Machine-learning estimates, not calculations

* tetragonal Nb3B2(110)/hexagonal samarium(0001) interface: ML-predicted r²SCAN+rVV10 interfacial work of separation 3.56 J/m²
* P63/mmc PtSb(10-10) on Pnma LaScO3(001): ML-predicted r²SCAN+rVV10 (remark: this method failed a lab check: work of separation) interfacial work of separation 0.78 J/m²
* tetragonal Rb2HgO2(110)/cubic germanium telluride (100) interface: ML-predicted r²SCAN+rVV10 interfacial work of separation 0.45 J/m²
* P4/nmm SnO(001) on I41/a CaMoO4(101): ML-predicted r²SCAN+rVV10 interfacial work of separation 0.32 J/m²
* P6/mmm MgB2(10-11) on Fm-3m KCl(100): ML-predicted r²SCAN+rVV10 (remark: this method failed a lab check: work of separation) interfacial work of separation 0.42 J/m²
* cubic iron(110)/orthorhombic magnesium orthosilicate (100) interface: ML-predicted r²SCAN+rVV10 (remark: this method failed a lab check: work of separation) interfacial work of separation 0.88 J/m²
* rhombohedral LiPb(11-20)/tetragonal lead titanate (100) interface: ML-predicted r²SCAN+rVV10 (remark: this method failed a lab check: work of separation) interfacial work of separation 1.33 J/m²
* P63/mmc PtSb(10-11) on Im-3m W(100): ML-predicted r²SCAN+rVV10 interfacial work of separation 4.26 J/m²
* cubic Co2FeGa(111)/cubic cadmium fluoride (111) interface: ML-predicted r²SCAN+rVV10 (remark: this method failed a lab check: work of separation) interfacial work of separation 1.41 J/m²
* Fm-3m TiN(100) on P-421c Pd4S(100): ML-predicted r²SCAN+rVV10 interfacial work of separation 2.22 J/m²
* rhombohedral LiPb(01-12)/cubic Nb3Te(110) interface: ML-predicted r²SCAN+rVV10 interfacial work of separation 2.18 J/m²
* cubic ScNi2(111)/cubic Co2FeAl(100) interface: ML-predicted r²SCAN+rVV10 interfacial work of separation 3.99 J/m²
* bismuth(0001)/Co2Si-structured dinickel silicide (101): ML-predicted r²SCAN+rVV10 (remark: this method has passed no lab check, and failed one on pairs that react) interfacial work of separation 1.48 J/m²
* hexagonal hafnium(10-11)/tetragonal zinc indium selenide (100) interface: ML-predicted r²SCAN+rVV10 (remark: this method failed a lab check: work of separation) interfacial work of separation 2.2 J/m²
* hexagonal zirconium(10-10)/tetragonal molybdenum monoboride (001) interface: ML-predicted r²SCAN+rVV10 interfacial work of separation 4.58 J/m²
* cubic Pd13Te3(111)/hexagonal tungsten diselenide (0001) interface: ML-predicted r²SCAN+rVV10 (remark: this method failed a lab check: work of separation) interfacial work of separation 0.97 J/m²